monoclinic CsGa7Se11 (space group C2/m)
functional: ML-r2SCAN
estimated hydrostatic deformation potential of the lowest direct gap (dE/d ln V): -0.91 eV

monoclinic aluminum fluoride oxide (space group P2_1/c)
functional: ML-r2SCAN
estimated hydrostatic deformation potential of the lowest direct gap (dE/d ln V): -6.18 eV

orthorhombic dinickel orthosilicate (space group Fddd)
functional: ML-r2SCAN+U
estimated hydrostatic deformation potential of the lowest direct gap (dE/d ln V): -0.85 eV

tetragonal La2CdS4 (space group I-42d)
functional: ML-r2SCAN+rVV10
estimated hydrostatic deformation potential of the lowest direct gap (dE/d ln V): 0.22 eV